Machine-learning estimates, not calculations

Cu(001) bonded to OsB2(210) (ruthenium diboride structure) by ML-r2SCAN+rVV10 (remark: this method has passed no lab check, and failed one on pairs that react) → separation work 3.18 J/m2
P63/mmc C(0001) on I4/m Hf5Te4(110) by ML-r2SCAN+rVV10 → ideal work of separation (W_sep) 0.41 J/m2
Pm(0001) [P6_3/mmc]/HfB2(10-11) [P6/mmm] junction by ML-r2SCAN+rVV10 → ideal work of separation (W_sep) 2.99 J/m2
Pnma SrSnO3(010) on Fd-3m ZnCr2O4(100) by ML-r2SCAN+rVV10 → ideal work of separation (W_sep) 2.38 J/m2
TbMg(100) [Pm-3m]/CaS(100) [Fm-3m] junction by ML-r2SCAN+rVV10 (remark: this method failed a lab check: work of separation) → ideal work of separation (W_sep) 0.96 J/m2
NbGe2(10-10) [P6_222]/Ir(100) [Fm-3m] junction by ML-r2SCAN+rVV10 → ideal work of separation (W_sep) 4.48 J/m2
Fdd2 Y3Ge5(001) on P4mm PbTiO3(100) by ML-r2SCAN+rVV10 (remark: this method failed a lab check: work of separation) → ideal work of separation (W_sep) 1.2 J/m2
Cr2AlC(0001) [P6_3/mmc]/SrMg2Bi2(0001) [P-3m1] junction by ML-r2SCAN+rVV10 (remark: this method failed a lab check: work of separation) → ideal work of separation (W_sep) 2.05 J/m2
Cu3Al(021) [Pmmn]/PdGe(101) [Pnma] junction by ML-r2SCAN+rVV10 → ideal work of separation (W_sep) 2.71 J/m2
P4/mmm MnPt(001) on I4/m Ti4O5(001) by ML-r2SCAN+rVV10 → ideal work of separation (W_sep) 2.3 J/m2
Nb(111) [Im-3m]/MnTiO3(0001) [R-3] junction by ML-r2SCAN+rVV10 (remark: this method failed a lab check: work of separation) → ideal work of separation (W_sep) 2.49 J/m2
Au(111) [Fm-3m]/LaTe(100) [Fm-3m] junction by ML-r2SCAN+rVV10 → ideal work of separation (W_sep) 1.83 J/m2